Neural-network predictions for real and hypothetical materials (not first-principles results).

[an ML model of a dielectric-dependent hybrid + spin-orbit coupling] KTa0.5Nb0.5O3/NaTa0.5Sb0.5O3 heterostructure (substrate: SrTiO3(001)) (remark: this method failed a lab check): valence-band offset (KTa0.5Nb0.5O3 minus NaTa0.5Sb0.5O3) = 0.53 eV
[ML-HSE06] In2Zn3Ge4Te4Se2 [P2_1]: predicted Eg = 0.97 eV
[ML-HSE06 + spin-orbit coupling] In0.25Al0.125Ga0.625N/InGaN (12.5% In) heterostructure (substrate: GaN(10−10)) (remark: this method failed a lab check): valence-band offset (In0.25Al0.125Ga0.625N minus In0.125Ga0.875N) = 0.01 eV
[ML-r2SCAN] barium silver nitride (BaAg3N) [P2_1/m]: predicted Eg = 0.00 eV
[ML-r²SCAN+rVV10 with HSE06 band edges] Pm-3m KMgF3(110) on Pnma Ca3AsN(100): valence-band offset (KMgF3 minus Ca3AsN) = -7.25 eV
[ML-r2SCAN] lithium magnesium indium telluride (LiMgInTe3) [C222_1]: bulk modulus B = 29.6 GPa
[ML-r2SCAN] Au [Fm-3m], dilute Ag solute: solution enthalpy referenced to the pure solute element = -0.20 eV
[ML-r2SCAN] CaTc2B6 [Immm], neutral Ca vacancy, Ca-rich: E_form = 3.23 eV
[ML-r²SCAN with HSE06 band edges] GeSi3O8 [P3_221], Ge-on-Si antisite (Ge_Si), in the growth environment that most promotes this defect (remark: further charges may be stable): E_form (EF at midgap) = 0.19 eV
[ML-HSE06] VHfSbO6 [P4_2nm]: high-frequency relative permittivity = 4.29
[ML-r2SCAN] Be3PuCe4B12S31 [C2/c]: me* = 30 mₑ
[ML-r²SCAN with HSE06 band edges] AgGaS2 [Pna21], S on Ga's site (remark: further charges may be stable): (-/0) thermodynamic transition level above the valence band edge = 1.13 eV
[ML-HSE06] 85SiO2–11.4MgO–3.6La2O3 glass (mol%) (remark: a learned potential made the glass): predicted E_gap (incl. tail states) = 5.72 eV
[ML-r2SCAN] Th [Fm-3m], (111) surface: workfunction = 3.54 eV
[ML-r²SCAN+rVV10] Sn(100)/BiOCl monolayer: work per unit area to rigidly separate the interface = 0.27 J/m2
[ML-r²SCAN+rVV10] Pb0.66Al0.34O0.435N0.49 glass (remark: a learned potential made the glass): Young's modulus = 52.8 GPa